triclinic MgMn₃Al₂As₆O₁₉ in P1̄ | ML-r²SCAN+U | d ln M/d ln V: 0.01